A fitted model's guesses for possibly hypothetical materials (not simulated directly)

Task: estimate the ML-r2SCAN meta-GGA result for Sr2LiAgN [P4/mmm].
Answer: product of electrical resistivity ρ and carrier mean free path λ 20.8 ×10⁻¹⁶ Ω m²